formula, space group, system, method, remark, acceptor level (0/1−) above Ev [eV]
orthorhombic Mg2HF3, Amm2, lithium atom occupying a magnesium lattice site, ML-r2SCAN with HSE06 band edges, further charges may be stable, 2.5